Estimates, from a fitted model

Columns: ML-estimated lattice constant c [Angstrom]; ML-estimated Debye temperature [kelvin]; ML-estimated formation enthalpy [eV/atom]; ML-estimated heat conductivity [W/(m K)]; ML-estimated volume per atom [Å³]
tetragonal Sm₂Ga₉Si₂Ni [P4/nmm]: 14.4, 310, -0.46, 22, 18.0
tetragonal CdInNi₂S₂ [I4̄2d]: 8.1, 270, -0.49, 3.9, 17.2
tetragonal Sr₅Ge₃H [I4/mcm]: 13.1, 240, -0.62, 1.0, 29
CrGd2 [I4/mmm]: 7.6, 190, 0.01, 3.5, 26
tetragonal Sr₃Ti₁.₄₄Fe₀.₅₆O₇ [I4/mmm]: 21.1, 500, -3.17, 2.3, 12.9
EuGeSi [P6/mmm]: 6.4, 270, -0.61, 9, 22
Ba0.17TiPb0.83O3 [P4mm]: 4.96, 330, -2.68, 2.1, 12.9
tetragonal SmRu₁₀V₂ [I4/mmm]: 5.7, 340, -0.06, 12, 14.8